Neural-network predictions for known or invented materials (not first-principles results)

When the (111) surface of Ti13Fe13Ni3Au3 (space group Amm2) is calculated with ML-r²SCAN, the surface energy is 2.18 J/m².
When a triclinic C$_{10}$H$_{12}$N$_{4}$OS(001) slab (space group P-1) is calculated with ML-r²SCAN, the surface energy is 0.07 J/m².
When a tetragonal BaFe$_{2}$Pt$_{4}$(001) slab (space group P4/mmm) is calculated with ML-PBEsol, the surface energy is 0.73 J/m².
When the (131) surface of GdTaSi (space group Fddd) is calculated with ML-r²SCAN, the surface energy is 1.75 J/m².
We ran ML-r²SCAN on an orthorhombic CsInSiO$_{4}$(001) slab (space group C222$_{1}$) and found that its surface energy is 0.66 J/m².
When the (111) surface of Li3LuN2 (space group Ia-3) is calculated with ML-r²SCAN, the surface energy is 1.02 J/m².
We ran ML-r²SCAN+rVV10 on a monoclinic SrLu$_{2}$HfS$_{6}$(112) slab (space group C2/m) and found that its surface energy is 0.64 J/m².
We ran ML-r²SCAN on a hexagonal GeZr$_{7}$(10-13) slab (space group P-6m2) and found that its surface energy is 1.81 J/m².
When a hexagonal Th$_{3}$MnSi$_{5}$(30-32) slab (space group P-62m) is calculated with ML-r²SCAN, the surface energy is 1.24 J/m².
When a monoclinic Ba$_{2}$SrIn$_{2}$Sb$_{4}$(100) slab (space group C2/m) is calculated with ML-r²SCAN+rVV10, the surface energy is 0.56 J/m².
When a tetragonal La$_{5}$Ga$_{4}$Al(100) slab (space group P4/mmm) is calculated with ML-r²SCAN, the surface energy is 1.10 J/m².
We ran ML-r²SCAN+rVV10 on a monoclinic GdSb$_{15}$Cl$_{48}$(10-1) slab (space group Cm) and found that its surface energy is 0.17 J/m².
When a triclinic Gd$_{8}$Zr$_{6}$O$_{23}$(21-1) slab (space group P1) is calculated with ML-r²SCAN, the surface energy is 1.12 J/m².
We ran ML-r²SCAN+rVV10 on a rhombohedral WPt$_{3}$(01-18) slab (space group R-3m) and found that its surface energy is 2.55 J/m².
When the (111) surface of SrRhSi (space group C222) is calculated with ML-r²SCAN, the surface energy is 0.93 J/m².
When a monoclinic Sr$_{2}$Au(001) slab (space group C2/m) is calculated with ML-r²SCAN+rVV10, the surface energy is 0.44 J/m².